Surrogate-model predictions

When Znᵢ diffusion in bixbyite In₂O₃ (q = 0) is calculated with surrogate HSE06, the migration barrier is 1.04 eV.